Surrogate-model predictions for possibly hypothetical materials.

When Ga migration by the vacancy mechanism in GaInO3 [P63cm] (charge: 3, path: the easiest) is calculated with ML-r²SCAN on a learned potential's paths, the migration energy barrier is 1.88 eV.
We ran ML-r2SCAN on Sc3Si5/aluminum arsenide (001) and found that its interface energy is 0.35 J/m^2.
We ran ML-r2SCAN on InRh4Sc3 [Im-3m] and found that its ωp is 2.91 eV.
We ran ML-r²SCAN+rVV10 on the Ti–Li antisite pair in ordered Na2.5Li1.5TiS4 [C2/c] (charge: 0) and found that its total energy change on exchanging the positions of two nearby atoms is 1.81 eV.
When a (010) slab of TiSr2SiO6 [P-1] (from the bulk band edges) is calculated with ML-r2SCAN, the VBM depth below vacuum is 6.42 eV.
We ran ML-r2SCAN on Ti3Lu/a-Al2O3 (remark: a learned potential made the glass; this method failed a lab check) and found that its metal gate effective work function is 3.49 eV.
When Co(CF4)2 [Cmmm] is calculated with ML-r²SCAN+U+rVV10 (remark: without LO-TO splitting), the highest optical phonon frequency at Γ is 1368 cm^-1.
We ran ML-r2SCAN on CeLaO2I2 [P4mm] and found that its effective mass of a hole (m*h) is 39 mₑ.
We ran ML-r²SCAN with hybrid band edges on amorphous Be0.5Hf0.5O0.91N0.39 on GaN (remark: a learned potential made the glass; this method failed a lab check) and found that its electron injection barrier is 1.49 eV.
When Ta9S [Amm2] is calculated with ML-r²SCAN+rVV10 (remark: without LO-TO splitting), the highest optical phonon frequency at Γ is 317 cm^-1.
We ran ML-r²SCAN+rVV10 on Ba(110) on V2C(111) (ζ-Fe2N structure) (remark: this method failed a lab check) and found that its work of interfacial separation per unit area is 1.85 J/m^2.
When Mg3B2Ir3O12 [P-1] is calculated with ML-r²SCAN+rVV10, the predicted energy band gap is 0.00 eV.
When Al2GaCoO6 [R3] is calculated with ML-r²SCAN+U, the effective mass of a hole (m*h) is 5.4 mₑ.
We ran ML-r²SCAN+rVV10 on ordered KMgSb0.5P0.5 [P4mm] (300 K) and found that its phonon thermal conductivity of the isotopically pure crystal is 3.4 W/mK.
We ran ML-HSE06 on Dy_i in Dy2S3 [Ia-3] (remark: further charges may be stable; 4f levels left out) and found that its trap level Et − Ev (-1/0) is 3.35 eV.
When the (0001) surface of UZrN2 [R-3m] is calculated with ML-r2SCAN, the surface formation energy is 2.51 J/m^2.